# Neural-network predictions for known or invented materials

At the ML-r2SCAN with HSE06 band edges level, WIr on Ga2AsSb(001) (remark: this method failed a lab check) shows an n-type Schottky barrier height of 0.17 eV.
At the ML-r2SCAN with HSE06 band edges level, a TaV2 contact to BAs(001) (remark: this method failed a lab check) shows an n-type Schottky barrier height of 1.03 eV.
At the ML-r2SCAN with HSE06 band edges level, ScB2 on InGaAs2(001) (remark: this method failed a lab check) shows an n-type Schottky barrier height of -0.17 eV.
At the ML-r2SCAN with HSE06 band edges level, a Ti3Ga contact to β-Ga2O3(001) (remark: this method failed a lab check) shows an n-type Schottky barrier height of -0.08 eV.
At the ML-r2SCAN with HSE06 band edges level, a TiCo2Ga contact to 6H-SiC(0001) (remark: this method failed a lab check) shows an n-type Schottky barrier height of 0.96 eV.
According to ML-r2SCAN with HSE06 band edges, a Sc2Pt contact to ZnO(10-10) (remark: this method failed a lab check) has an n-type Schottky barrier height of -0.25 eV.
According to ML-r2SCAN with HSE06 band edges, an AgZn contact to AlGaN2(10-10) (remark: this method failed a lab check) has an n-type Schottky barrier height of 2.05 eV.
According to ML-r2SCAN with HSE06 band edges, a Mo3Ge contact to AlP(001) (remark: this method failed a lab check) has an n-type Schottky barrier height of 0.66 eV.
At the ML-r2SCAN with HSE06 band edges level, VN on 4H-SiC(000-1) (remark: this method failed a lab check) shows an n-type Schottky barrier height of 2.16 eV.
At the ML-r2SCAN with HSE06 band edges level, a HfIr3 contact to InGaP2(001) (remark: this method failed a lab check) shows an n-type Schottky barrier height of 0.73 eV.
At the ML-r2SCAN with HSE06 band edges level, a ZrCr2 contact to Si(100), with interfacial Pt (remark: this method failed a lab check) shows an n-type Schottky barrier height of 0.47 eV.
According to ML-r2SCAN with HSE06 band edges, a Mo3Ga contact to InAlAs2(001) (remark: this method failed a lab check) has an n-type Schottky barrier height of 0.57 eV.
According to ML-r2SCAN with HSE06 band edges, a W2B contact to GaN(10-10) (remark: this method failed a lab check) has an n-type Schottky barrier height of 0.72 eV.
According to ML-r2SCAN with HSE06 band edges, a ScH2 contact to Ge(110) (remark: this method failed a lab check) has an n-type Schottky barrier height of 0.51 eV.
According to ML-r2SCAN with HSE06 band edges, a ScSb contact to InGaAs2(001) (remark: this method failed a lab check) has an n-type Schottky barrier height of -0.20 eV.
At the ML-r2SCAN with HSE06 band edges level, an YIn3 contact to CdZnTe2(110) (remark: this method failed a lab check) shows an n-type Schottky barrier height of 0.37 eV.
At the ML-r2SCAN with HSE06 band edges level, a LaRu2 contact to 4H-SiC(0001) (remark: this method failed a lab check) shows an n-type Schottky barrier height of 1.15 eV.
According to ML-r2SCAN with HSE06 band edges, a NbCrN contact to α-Ga2O3(0001) (remark: this method failed a lab check) has an n-type Schottky barrier height of 0.49 eV.
At the ML-r2SCAN with HSE06 band edges level, a CuAl2 contact to Si(100) (remark: this method failed a lab check) shows an n-type Schottky barrier height of 0.53 eV.
According to ML-r2SCAN with HSE06 band edges, NiP on GaN(000-1) (remark: this method failed a lab check) has an n-type Schottky barrier height of 0.32 eV.
At the ML-r2SCAN with HSE06 band edges level, a NbCrN contact to β-Ga2O3(100) (remark: this method failed a lab check) shows an n-type Schottky barrier height of 0.30 eV.
At the ML-r2SCAN with HSE06 band edges level, a BaSi6 contact to Si(100), with interfacial Ti (remark: this method failed a lab check) shows an n-type Schottky barrier height of 0.34 eV.
According to ML-r2SCAN with HSE06 band edges, NbCr2 on Ge(111) (remark: this method failed a lab check) has an n-type Schottky barrier height of 0.52 eV.
According to ML-r2SCAN with HSE06 band edges, a BaSi contact to 4H-SiC(000-1) (remark: this method failed a lab check) has an n-type Schottky barrier height of 1.96 eV.
According to ML-r2SCAN with HSE06 band edges, a TiPt3 contact to InAlAs2(110) (remark: this method failed a lab check) has an n-type Schottky barrier height of 0.55 eV.
According to ML-r2SCAN with HSE06 band edges, an AuPb2 contact to In2AsP(110) (remark: this method failed a lab check) has an n-type Schottky barrier height of 0.09 eV.
According to ML-r2SCAN with HSE06 band edges, a HfMo2 contact to Ge(110) (remark: this method failed a lab check) has an n-type Schottky barrier height of 0.49 eV.
According to ML-r2SCAN with HSE06 band edges, a Ba contact to ZnO(10-10) (remark: this method failed a lab check) has an n-type Schottky barrier height of -0.28 eV.
At the ML-r2SCAN with HSE06 band edges level, a LaCu2 contact to Ga2AsP(001) (remark: this method failed a lab check) shows an n-type Schottky barrier height of 0.76 eV.
At the ML-r2SCAN with HSE06 band edges level, a Li contact to β-Ga2O3(-201) (remark: this method failed a lab check) shows an n-type Schottky barrier height of -0.48 eV.
At the ML-r2SCAN with HSE06 band edges level, TiP on InGaAs2(001) (remark: this method failed a lab check) shows an n-type Schottky barrier height of -0.05 eV.
At the ML-r2SCAN with HSE06 band edges level, AuSn on ZnS(001) (remark: this method failed a lab check) shows an n-type Schottky barrier height of 1.55 eV.